Surrogate-model predictions

zinc-blende aluminium arsenide, Nb_Al–Cu_i pair / estimated HSE06 (remark: shallow levels aren't counted) / Ec − ε(2+/1+): 1.45 eV
theta-aluminium oxide, C_Al–F_O pair / ML-predicted HSE06 (remark: shallow levels aren't counted) / Ec − ε(0/2−): 1.19 eV
sinoite (disilicon dinitride oxide), N_O–Fe_i pair / ML-estimated HSE06 (remark: shallow levels aren't counted) / Ec − ε(1+/0): 4.53 eV
β-gallia, S_O–Cl_i pair / ML-predicted HSE06 (remark: shallow levels aren't counted) / Ec − ε(1+/0): 1.3 eV
InGaZnO4 (P2/m), Ca on Zn's site next to S on O's site, an ordered alloy / ML-HSE06 (remark: shallow levels aren't counted) / Ec − ε(4+/2+): 2.35 eV
diamond (carbon), N_C–Cu_i pair / ML-predicted HSE06 (remark: shallow levels aren't counted) / Ec − ε(2+/1+): 4.36 eV
wurtzite GaN (P63mc), B on Ga's site next to Re on Ga's site / estimated HSE06 (remark: shallow levels aren't counted) / Ec − ε(1+/0): 0.68 eV
monoclinic ordered Hf0.5Zr0.5O2 (Pc, no. 7), La_Hf–Mn_Zr pair, alloy in an ordered configuration / estimated HSE06 (remark: shallow levels aren't counted) / Ec − ε(2−/3−): 2.54 eV
monoclinic hafnium dioxide (P2_1/c, no. 14), Ni_i–O_i pair / ML-predicted HSE06 (remark: shallow levels aren't counted) / Ec − ε(0/1−): 2.8 eV
zinc-blende gallium monoarsenide, complex formed by W incorporated on the Ga sublattice and a vanadium interstitial defect / ML-estimated HSE06 (remark: shallow levels aren't counted) / Ec − ε(2+/1+): 0.83 eV
2H-tungsten(IV) selenide, Li_W–P_W pair / surrogate HSE06 (remark: shallow levels aren't counted) / Ec − ε(2−/3−): 0.38 eV
c-elemental silicon, P_Si–Pd_Si pair / surrogate HSE06 (remark: shallow levels aren't counted) / Ec − ε(1+/0): 0.59 eV